Estimated by a model fitted to DFT

Formula & Functional & Remark & Ideal work of separation [J m⁻²] \\
\hline
P63/mmc AgAlO2(11-20) on Immm Na2PtO2(011) & ML-predicted r2SCAN+rVV10 & - & 1.12 \\
orthorhombic ZnSiN$_2$(100) with an orthorhombic InS(101) overlayer & ML-predicted r2SCAN+rVV10 & - & 1.5 \\
cubic RbI(110) with a cubic TiRu(100) overlayer & ML-predicted r2SCAN+rVV10 & this method failed a lab check: work of separation & 0.71 \\
α-Ga(111) with an orthorhombic Ag$_3$Sn(100) overlayer & ML-predicted r2SCAN+rVV10 & - & 1.49 \\
I4/mcm Mo5Si3(110) on Pm-3m ZrRh3(111) & ML-predicted r2SCAN+rVV10 & - & 4.7 \\
orthorhombic CsS(010) with a face-centered cubic Pt(111) overlayer & ML-predicted r2SCAN+rVV10 & this method failed a lab check: work of separation & 1.4 \\
hexagonal Hf(10$\bar{1}$1) with a body-centered cubic V(100) overlayer & ML-predicted r2SCAN+rVV10 & - & 4.11 \\
orthorhombic BeSiN$_2$(010) with a rhombohedral PdCoO$_2$(01$\bar{1}$2) overlayer & ML-predicted r2SCAN+rVV10 & this method failed a lab check: work of separation & 1.64 \\
palmierite-type Ba$_3$V$_2$O$_8$(0001) with a hexagonal Ru(0001) overlayer & ML-predicted r2SCAN+rVV10 & this method failed a lab check: work of separation & 0.47 \\
cubic BaZrO$_3$(110) with a rhombohedral Ti$_2$O$_3$(0001) overlayer & ML-predicted r2SCAN+rVV10 & this method failed a lab check: work of separation & 2.01 \\
rhombohedral InSe(0001) with a MgCu2-type YNi$_2$(100) overlayer & ML-predicted r2SCAN+rVV10 & this method failed a lab check: work of separation & 1.91 \\
hexagonal SrPd$_5$(11$\bar{2}$1) with an orthorhombic WTe$_2$(001) overlayer & ML-predicted r2SCAN+rVV10 & - & 1.34 \\